Neural-network predictions for materials that may not exist (not first-principles results).

amorphous Se₄₄Sb₃₄Ge₂₂
functional: ML-r2SCAN+rVV10
remark: a learned potential made the glass
Young's modulus E: 25.7 GPa

amorphous Ni₆₁Zr₃₀Mo₉
functional: ML-r2SCAN meta-GGA
remark: a learned potential made the glass; the modulus is about 15% above a fully relaxed glass's
Young's modulus E: 110 GPa

amorphous Si₀.₅₇Al₀.₄₃O₀.₉₉N₀.₅₃
functional: ML-r2SCAN+rVV10
remark: a learned potential made the glass
Young's modulus E: 156 GPa

amorphous Si₀.₉₄Mg₀.₀₆O₁.₄₈N₀.₃
functional: ML-r2SCAN+rVV10
remark: a learned potential made the glass
Young's modulus E: 95 GPa

amorphous W54Ni29Al17
functional: ML-r2SCAN meta-GGA
remark: a learned potential made the glass; the modulus is about 15% above a fully relaxed glass's
Young's modulus E: 189 GPa

amorphous Ta₂O₅-TiO₂-CaO-TeO₂ (31.9 mol% TiO₂, 16.7 mol% CaO and 12.5 mol% TeO₂, balance Ta₂O₅)
functional: ML-r2SCAN+rVV10
remark: a learned potential made the glass
Young's modulus E: 88 GPa

amorphous B₂O₃/Al₂O₃-doped SiO₂ (9.9 mol% B₂O₃ and 6.4 mol% Al₂O₃)
functional: ML-r2SCAN+rVV10
remark: a learned potential made the glass
Young's modulus E: 60 GPa

amorphous Zr44Hf36Al20 oxide
functional: ML-r2SCAN+rVV10
remark: a learned potential made the glass
Young's modulus E: 145 GPa

amorphous Si62B35N3 oxide
functional: ML-r2SCAN+rVV10
remark: a learned potential made the glass
Young's modulus E: 47.0 GPa

amorphous Al₀.₆₅Sc₀.₃₅O₁.₅
functional: ML-r2SCAN+rVV10
remark: a learned potential made the glass
Young's modulus E: 143 GPa

amorphous Bi₂O₃-doped Ta₂O₅ (24 mol% Bi₂O₃)
functional: ML-r2SCAN+rVV10
remark: a learned potential made the glass
Young's modulus E: 80 GPa

amorphous HfO₂-Ta₂O₅-SiO₂ (19 mol% Ta₂O₅ and 16.7 mol% SiO₂, balance HfO₂)
functional: ML-r2SCAN+rVV10
remark: a learned potential made the glass
Young's modulus E: 113 GPa

amorphous Nb₂O₅-Lu₂O₃ (46 mol% Lu₂O₃, balance Nb₂O₅)
functional: ML-r2SCAN+rVV10
remark: a learned potential made the glass
Young's modulus E: 93 GPa

amorphous In₂O₃-Nb₂O₅-SnO₂-HfO₂ (34.6 mol% SnO₂, 21.3 mol% Nb₂O₅ and 7.9 mol% HfO₂, balance In₂O₃)
functional: ML-r2SCAN+rVV10
remark: a learned potential made the glass
Young's modulus E: 106 GPa

amorphous Al₂O₃-HfO₂-Lu₂O₃ (44.3 mol% Al₂O₃ and 8.4 mol% Lu₂O₃, balance HfO₂)
functional: ML-r2SCAN+rVV10
remark: a learned potential made the glass
Young's modulus E: 147 GPa

amorphous Al39P9S52
functional: ML-r2SCAN+rVV10
remark: a learned potential made the glass
Young's modulus E: 49.1 GPa

amorphous Lu₂O₃/Al₂O₃-doped HfO₂ (15.4 mol% Lu₂O₃ and 8 mol% Al₂O₃)
functional: ML-r2SCAN+rVV10
remark: a learned potential made the glass
Young's modulus E: 142 GPa

amorphous Sb₄₈Te₄₇Ge₅
functional: ML-r2SCAN+rVV10
remark: a learned potential made the glass
Young's modulus E: 22.9 GPa

amorphous Sr52B29Li10Ba9 oxide
functional: ML-r2SCAN+rVV10
remark: a learned potential made the glass
Young's modulus E: 51.4 GPa

amorphous Zn₀.₄₅Sn₀.₃₃In₀.₂₂O₁.₄₄
functional: ML-r2SCAN+rVV10
remark: a learned potential made the glass
Young's modulus E: 111 GPa

amorphous S₃₈Sb₃₅Ge₂₀Te₇
functional: ML-r2SCAN+rVV10
remark: a learned potential made the glass
Young's modulus E: 26.2 GPa

amorphous Sn74W17In9 oxide
functional: ML-r2SCAN+rVV10
remark: a learned potential made the glass
Young's modulus E: 108 GPa

amorphous ZnO-doped TeO₂ (11 mol% ZnO)
functional: ML-r2SCAN+rVV10
remark: a learned potential made the glass
Young's modulus E: 45.5 GPa

amorphous Nb₂O₅-doped Ga₂O₃ (20 mol% Nb₂O₅)
functional: ML-r2SCAN+rVV10
remark: a learned potential made the glass
Young's modulus E: 98 GPa

amorphous Co₉₀Zr₆B₄
functional: ML-r2SCAN meta-GGA
remark: a learned potential made the glass; the modulus is about 15% above a fully relaxed glass's
Young's modulus E: 152 GPa

amorphous S52Ga18Se30
functional: ML-r2SCAN+rVV10
remark: a learned potential made the glass
Young's modulus E: 18.2 GPa

amorphous SiO₂-TiO₂-P₂O₅ (17.4 mol% TiO₂ and 8.7 mol% P₂O₅, balance SiO₂)
functional: ML-r2SCAN+rVV10
remark: a learned potential made the glass
Young's modulus E: 61 GPa

amorphous Y₂O₃-doped ZrO₂ (6.4 mol% Y₂O₃)
functional: ML-r2SCAN+rVV10
remark: a learned potential made the glass
Young's modulus E: 138 GPa

amorphous Hf₀.₈₆Al₀.₁₄O₁.₇₁N₀.₁₅
functional: ML-r2SCAN+rVV10
remark: a learned potential made the glass
Young's modulus E: 157 GPa

amorphous Se₄₉Sb₃₅Hf₁₂Te₄
functional: ML-r2SCAN+rVV10
remark: a learned potential made the glass
Young's modulus E: 25.7 GPa

amorphous Co58Fe30Zr6Si6
functional: ML-r2SCAN meta-GGA
remark: a learned potential made the glass; the modulus is about 15% above a fully relaxed glass's
Young's modulus E: 153 GPa

amorphous B₂O₃-GeO₂-SiO₂ (26.6 mol% B₂O₃ and 22.8 mol% SiO₂, balance GeO₂)
functional: ML-r2SCAN+rVV10
remark: a learned potential made the glass
Young's modulus E: 38.0 GPa